CrNiIrPt [Pmmm, No. 47] was studied in ML-DFT-r2SCAN, where its resistivity–mean free path product along the best axis equals 6.8 ×10⁻¹⁶ Ω m².
Within ML-DFT-r2SCAN, Ga2IrO6 [P42/mnm] is found to have a resistivity–mean free path product along the best axis of 135 ×10⁻¹⁶ Ω m².
Within ML-DFT-r2SCAN, La7Ge3N2 [Cmmm] is found to have a resistivity–mean free path product along the best axis of 20 ×10⁻¹⁶ Ω m².
TiCo14Ge [Cmmm, No. 65] was studied in ML-DFT-r2SCAN, where its resistivity–mean free path product along the best axis equals 11 ×10⁻¹⁶ Ω m².
Ba28Y4GaCu7Ge4 [C2/m] was studied in ML-r²SCAN+rVV10, where its resistivity–mean free path product along the best axis equals 62 ×10⁻¹⁶ Ω m².
La2WPd3 [P-3m1] was studied in ML-DFT-r2SCAN, where its resistivity–mean free path product along the best axis equals 15 ×10⁻¹⁶ Ω m².
Within ML-DFT-r2SCAN, NiCuGa4 [I41/amd] is found to have a resistivity–mean free path product along the best axis of 9 ×10⁻¹⁶ Ω m².
Within ML-DFT-r2SCAN, Sc3HfCo4 [Pmmm] is found to have a resistivity–mean free path product along the best axis of 14 ×10⁻¹⁶ Ω m².
MnAu3Zn2 [Cmmm] was studied in ML-DFT-r2SCAN, where its resistivity–mean free path product along the best axis equals 11 ×10⁻¹⁶ Ω m².
Within ML-DFT-r2SCAN, Sc2NbN3 [Pnma, No. 62] is found to have a resistivity–mean free path product along the best axis of 9 ×10⁻¹⁶ Ω m².
Within ML-DFT-r2SCAN, Y3Rh4Sn4 [Immm, No. 71] is found to have a resistivity–mean free path product along the best axis of 13 ×10⁻¹⁶ Ω m².
Within ML-r²SCAN+rVV10, KLa2Ti6Bi10 [Fmmm, No. 69] is found to have a resistivity–mean free path product along the best axis of 25 ×10⁻¹⁶ Ω m².
YMn3Ni15SnIr [Pnma, No. 62] was studied in ML-DFT-r2SCAN, where its resistivity–mean free path product along the best axis equals 14 ×10⁻¹⁶ Ω m².
Within ML-DFT-r2SCAN, Au5Ir9Si7 [P-6] is found to have a resistivity–mean free path product along the best axis of 17 ×10⁻¹⁶ Ω m².
W5Ir6Pt [Immm, No. 71] was studied in ML-DFT-r2SCAN, where its resistivity–mean free path product along the best axis equals 11 ×10⁻¹⁶ Ω m².
Y9Mg3Ti16Al4 [Cm] was studied in ML-DFT-r2SCAN, where its resistivity–mean free path product along the best axis equals 31 ×10⁻¹⁶ Ω m².
Within ML-DFT-r2SCAN, Ge5Se8 [C2/m, No. 12] is found to have a resistivity–mean free path product along the best axis of 30 ×10⁻¹⁶ Ω m².
CuTe2SiP4 [I4/mmm] was studied in ML-DFT-r2SCAN, where its resistivity–mean free path product along the best axis equals 11 ×10⁻¹⁶ Ω m².
Sc12Tl3Mg [Pmmm, No. 47] was studied in ML-DFT-r2SCAN, where its resistivity–mean free path product along the best axis equals 26 ×10⁻¹⁶ Ω m².
MoNiIr2 [Ama2, No. 40] was studied in ML-DFT-r2SCAN, where its resistivity–mean free path product along the best axis equals 12 ×10⁻¹⁶ Ω m².
Within ML-DFT-r2SCAN, CaAu2Al [Pnma, No. 62] is found to have a resistivity–mean free path product along the best axis of 16 ×10⁻¹⁶ Ω m².
Y3ZnGa3 [C2/m, No. 12] was studied in ML-DFT-r2SCAN, where its resistivity–mean free path product along the best axis equals 26 ×10⁻¹⁶ Ω m².
Within ML-DFT-r2SCAN, ordered Sr0.5Ca0.5Sc5SiRh3 [P4mm, No. 99] is found to have a resistivity–mean free path product along the best axis of 23 ×10⁻¹⁶ Ω m².
Co2NiZn3 [P4/mmm, No. 123] was studied in ML-DFT-r2SCAN, where its resistivity–mean free path product along the best axis equals 11 ×10⁻¹⁶ Ω m².